{"formula": "P4/mcc TaTe₄(100) on Pm-3m Ca₃PN(110)", "xc": "ML-r2SCAN+rVV10", "remark": "this method failed a lab check", "work per unit area to separate the interface into two free surfaces [J/m2]": 0.9}
{"formula": "Pnma Nb₂C(100) on I-42d SiO₂(001)", "xc": "ML-r2SCAN+rVV10", "remark": "this method failed a lab check", "work per unit area to separate the interface into two free surfaces [J/m2]": 2.6}
{"formula": "Pbcm CaNb2O4(100) on R-3m RbTmO2(10-14)", "xc": "ML-r2SCAN+rVV10", "remark": "this method failed a lab check", "work per unit area to separate the interface into two free surfaces [J/m2]": 1.0}
{"formula": "I4/m Ti₄O₅(001) on P4₂/mnm TaO₂(110)", "xc": "ML-r2SCAN+rVV10", "remark": "this method failed a lab check", "work per unit area to separate the interface into two free surfaces [J/m2]": 1.9}
{"formula": "Amm2 KNbO3(100) on P63/mmc MoS2(0001)", "xc": "ML-r2SCAN+rVV10", "remark": "this method failed a lab check", "work per unit area to separate the interface into two free surfaces [J/m2]": 0.3}
{"formula": "R-3m SrZrN₂(10-14) on R-3 La₄Ti₃O₁₂(0001)", "xc": "ML-r2SCAN+rVV10", "remark": "this method failed a lab check", "work per unit area to separate the interface into two free surfaces [J/m2]": 1.3}
{"formula": "P-4m2 Si₃Ge(110) [diamond structure (100)] on Fm-3m MnS(100)", "xc": "ML-r2SCAN+rVV10", "remark": "this method failed a lab check", "work per unit area to separate the interface into two free surfaces [J/m2]": 1.1}
{"formula": "Cmc2₁ Ge₂ON₂(110) on Fm-3m MgO(100)", "xc": "ML-r2SCAN+rVV10", "remark": "this method failed a lab check", "work per unit area to separate the interface into two free surfaces [J/m2]": 1.5}
{"formula": "I4/mcm CoSn₂(101) on C2/m PdGa(11-2)", "xc": "ML-r2SCAN+rVV10", "remark": "this method failed a lab check", "work per unit area to separate the interface into two free surfaces [J/m2]": 1.9}
{"formula": "Fm-3m Pt(100) on P21/m PbTi3O7(100)", "xc": "ML-r2SCAN+rVV10", "remark": "this method failed a lab check", "work per unit area to separate the interface into two free surfaces [J/m2]": 1.1}
{"formula": "Pnma MoO₃(100) on Cmce LaOS(201)", "xc": "ML-r2SCAN+rVV10", "remark": "this method failed a lab check", "work per unit area to separate the interface into two free surfaces [J/m2]": 0.7}
{"formula": "Pnma PbCl₂(001) on I4/mmm Ba₂ZrO₄(110)", "xc": "ML-r2SCAN+rVV10", "remark": "this method failed a lab check", "work per unit area to separate the interface into two free surfaces [J/m2]": 0.8}